## Ba5Al4Zn8Pd10Rh3 (P-1)
ML-r2SCAN results
universal anisotropy index: 0.64

## Sc4RhZr2Al (R-3m)
ML-r2SCAN results
universal anisotropy index: 0.51

## BaPdZn (P-62m)
ML-r2SCAN results
universal anisotropy index: 0.33

## CoRh5Ir6 (C2/m)
ML-r2SCAN results
universal anisotropy index: 0.222

## Ca2PtCuGa4 (Amm2)
ML-r2SCAN results
universal anisotropy index: 0.85

## NaNiH2CP2O9 (P21/c)
ML-r2SCAN+U results
universal anisotropy index: 0.73

## V2S4Mo3 (P4/mmm)
ML-r2SCAN results
universal anisotropy index: 2.80

## Sr5Zn (P4/mmm)
ML-r2SCAN results
universal anisotropy index: 0.66

## V4Zn8Sb7Rh5Au35 (C2/m)
ML-r2SCAN results
universal anisotropy index: 0.56

## ScRh4Ga3 (R-3m)
ML-r2SCAN results
universal anisotropy index: 0.195

## Sr2YAlC (P4/mmm)
ML-r2SCAN results
universal anisotropy index: 0.35

## Zr2FeAl3 (P6_3/mmc)
ML-r2SCAN results
universal anisotropy index: 0.029

## Hg6Cd (R-3)
ML-r2SCAN results
universal anisotropy index: 3.9

## NAsSe3 (P2_1/m)
ML-r2SCAN+rVV10 results
universal anisotropy index: 4.5

## Am4Ti5TlS17 (P-1)
ML-r2SCAN results
universal anisotropy index: 1.19

## La8Ni2Rh (C2/m)
ML-r2SCAN results
universal anisotropy index: 0.74